Machine-learning estimates, not calculations

The +2 state of interstitial Ag in SiO2 (space group P3221) (α-quartz) was studied in surrogate r2SCAN, where its diffusion barrier equals 0.17 eV. Interstitial Co diffusion in AlAs (space group F-43m) (zinc-blende, charge 0) was studied in ML-estimated r2SCAN, where its kinetic barrier to long-range diffusion equals 0.45 eV. The -1 state of P_Se with a neighbouring V_Se in ZnSe (zinc-blende) was studied in surrogate r2SCAN, where its activation energy for migration equals 2.34 eV. Interstitial Si [0] in zinc-blende CdTe was studied in surrogate HSE06, where its energy barrier for diffusion (excluding formation) equals 0.55 eV. Within estimated r2SCAN, interstitially diffusing P with charge +3 in bulk 2H-WS2 is found to have a kinetic barrier to long-range diffusion of 1.29 eV. The Cd_Ga–V_Ga complex with charge -4 in GaN (space group P63mc) (wurtzite) was studied in surrogate r2SCAN, where its migration barrier equals 2.18 eV. Within ML-estimated r2SCAN, Ag migration by the interstitial mechanism in Si (space group Fd-3m) (diamond-cubic, charge 0) is found to have a kinetic barrier to long-range diffusion of 0.27 eV. Within ML-HSE06, He in interstitial configuration [0] in ZnTe (space group F-43m) (zinc-blende) is found to have an energy barrier for diffusion (excluding formation) of 0.61 eV.